* Ca₈InRh₆ in No. 17: ML-r2SCAN meta-GGA ε_2 at 633 nm 14
* CCu₂U₂ in No. 164: ML-r2SCAN+rVV10 ε_2 at 633 nm 22
* InNi₉V₂ in No. 123: ML-r2SCAN meta-GGA ε_2 at 633 nm 41
* FeInNi₂RuSn₅Y in No. 6: ML-r2SCAN meta-GGA ε_2 at 633 nm 23
* Ag₃Au₂Rh in No. 123: ML-r2SCAN meta-GGA ε_2 at 633 nm 15
* Co₅La₁₂Sn in No. 71: ML-r2SCAN meta-GGA ε_2 at 633 nm 23
* AlMg₁₄Mn₂Ni₂Sc in No. 123: ML-r2SCAN meta-GGA ε_2 at 633 nm 22
* Zn4Au2In3 in C2/m: ML-r2SCAN meta-GGA ε_2 at 633 nm 23
* Nb₃Rh₂V₂ in No. 12: ML-r2SCAN meta-GGA ε_2 at 633 nm 33
* H₂Li₂Rh in No. 71: ML-r2SCAN meta-GGA ε_2 at 633 nm 3
* La₂LiRu in No. 38: ML-r2SCAN meta-GGA ε_2 at 633 nm 23
* AuIrSnTa in No. 216: ML-r2SCAN meta-GGA ε_2 at 633 nm 20
* As₆In₂Pd₉Sn in No. 65: ML-r2SCAN meta-GGA ε_2 at 633 nm 19
* MnPt₆W in No. 123: ML-r2SCAN meta-GGA ε_2 at 633 nm 39
* La₅ZnZr₄ in No. 123: ML-r2SCAN meta-GGA ε_2 at 633 nm 23
* In₂Se₄SnY in No. 83: ML-r2SCAN+rVV10 ε_2 at 633 nm 7
* Ag₆AlSb in No. 187: ML-r2SCAN meta-GGA ε_2 at 633 nm 18
* CoGa₁₀NiSb₂ in No. 123: ML-r2SCAN meta-GGA ε_2 at 633 nm 30
* YMgSn2 in P4/mmm: ML-r2SCAN meta-GGA ε_2 at 633 nm 15
* AuInNiTi in No. 216: ML-r2SCAN meta-GGA ε_2 at 633 nm 16
* LaScAl4 in Cmcm: ML-r2SCAN meta-GGA ε_2 at 633 nm 27
* Y₆Zn₂₃ in No. 225: ML-r2SCAN meta-GGA ε_2 at 633 nm 25
* Mn₆N₆Pb₃PdSr₇ in No. 166: ML-r2SCAN meta-GGA ε_2 at 633 nm 10
* Rh₂ScTa in No. 123: ML-r2SCAN meta-GGA ε_2 at 633 nm 18
* SiNiRhPd in F-43m: ML-r2SCAN meta-GGA ε_2 at 633 nm 19
* Ca₅ScSn₆ in No. 71: ML-r2SCAN meta-GGA ε_2 at 633 nm 13
* InSn₃Sr₃ in No. 12: ML-r2SCAN meta-GGA ε_2 at 633 nm 20
* AlPTi in No. 139: ML-r2SCAN meta-GGA ε_2 at 633 nm 18
* Hf₄MnRh₃ in No. 47: ML-r2SCAN meta-GGA ε_2 at 633 nm 17
* PdRhTi₂ in No. 123: ML-r2SCAN meta-GGA ε_2 at 633 nm 19
* Al₄Be₄RuSn₃Zr₆ in No. 11: ML-r2SCAN meta-GGA ε_2 at 633 nm 21
* Al₁₀LaMnRu₅Sr in No. 47: ML-r2SCAN meta-GGA ε_2 at 633 nm 17